Output of a DFT surrogate for materials that may not exist (not calculations):

Compound, Symmetry, System, Theory, Remark, Result
B₆Pd₅Ta₆₃W₂₆ glass, -, -, ML-r²SCAN, a learned potential made the glass, formation energy 0.1 eV/atom
GeSi3, P-4m2, "interstitial H, in the growth that favours it most", ML-r²SCAN with HSE06 band edges, further charges may be stable, formation energy with Fermi level in mid gap 2.1 eV